README: all listed values are machine-learned estimates of what the stated method would give and should not be cited as calculations or measurements. Some random noise has been added.

Using ML-estimated hybrid DFT (HSE06), we find that the binding energy Eb (neutral pair from neutral constituents, energy cost of separating the pair) for a pair made of substitutional Si on the Ge site and a vanadium interstitial in α-quartz GeO₂ is 1.26 eV.
The value we adopt for the ML-estimated hybrid DFT (HSE06) binding energy (positive if they attract) (between neutral defects) of a substitutional Cd impurity at the Sn site adjacent to a substitutional Cl impurity at the O site (Cd$_{Sn}$–Cl$_{O}$) in cassiterite (SnO$_2$) is 3.3 eV.
Our ML-estimated hybrid DFT (HSE06) estimate of the pairing energy (neutral pair from neutral constituents, isolated defects minus complex) for the complex formed by an interstitial Ti atom and an interstitial Ag atom (Ti_i–Ag_i) in cassiterite (SnO2) is 0.9 eV.
This section concerns a lanthanum vacancy complexed with a gallium atom occupying an aluminum lattice site in rhombohedral perovskite AlLaO₃, whose pairing energy for neutral defects (energy released on pairing) in ML-estimated hybrid DFT (HSE06) is 0.0 eV.
The ML-estimated hybrid DFT (HSE06) result for the complex binding energy (sum of the two neutral formation energies minus that of the neutral pair) of a single Se vacancy with an adsorbed iron atom as its nearest neighbour in ML WSe2 is 2.8 eV.
The ML-estimated hybrid DFT (HSE06) data give the association energy (neutral pair from neutral constituents, energy cost of separating the pair) for cobalt replacing silicon adjacent to platinum replacing silicon in 4H-SiC as about 1.3 eV.
The Eb (positive = bound) for neutral pair from neutral constituents obtained with ML-estimated hybrid DFT (HSE06) for a substitutional S impurity at the P site paired with a substitutional Mg impurity at the In site in zinc-blende indium monophosphide is 2.0 eV.
For a system consisting of Ca on Zr's site next to interstitial Ag in monoclinic ZrO2 (P21/c), the ML-estimated hybrid DFT (HSE06) pair binding energy (neutral pair from neutral constituents, positive = bound) is 4.8 eV.
ML-estimated hybrid DFT (HSE06) predicts the pairing energy (energy released on pairing) for neutral pair from neutral constituents for a pair made of O-site Se and Na at an interstitial site in ordered Hf$_{0.5}$Zr$_{0.5}$O$_2$ (Pc, No. 7, ordered arrangement of the alloy atoms) to be about 0.4 eV.
For B on Hf's site next to interstitial Ta in monoclinic HfO2 (P21/c), the binding energy (positive if they attract) (between neutral defects) at the ML-estimated hybrid DFT (HSE06) level of theory is 6.9 eV.
If ML-estimated hybrid DFT (HSE06) is used for a nearest-neighbor V(W)–Si(Se) pair in 2H-tungsten diselenide, the resulting association energy (neutral pair from neutral constituents, positive = bound) is 1.2 eV.
We consider a defect pair of substitutional nitrogen on the oxygen site and the titanium interstitial (N_O–Tiᵢ) in tetragonal germania, for which the ML-estimated hybrid DFT (HSE06) binding energy of the complex (neutral pair from neutral constituents, energy released on pairing) is 4.1 eV.
[ML-estimated hybrid DFT (HSE06)] The E<sub>b</sub> for neutral pair from neutral constituents (energy cost of separating the pair) for Pt on Zn's site next to interstitial Ti in zinc-blende ZnSe (F-43m) is 2.7 eV.
Q: What is the ML-estimated hybrid DFT (HSE06) binding energy (neutral pair from neutral constituents, energy cost of separating the pair) for a vacancy of Al next to Bi on Al's site in wurtzite AlN (P63mc)? A: 5.44 eV.
Applied to a vacancy of O next to interstitial O in ZrSiO4 (I41/amd), ML-estimated hybrid DFT (HSE06) gives the E_bind (> 0 is attractive) for neutral defects as 8.7 eV.
